| Formula | Symmetry | Theory | Shear modulus μ [GPa] |
|---|---|---|---|
| SrLa4Br4Cl3 | R-3m, rhombohedral | ML-r2SCAN+rVV10 | 12.8 |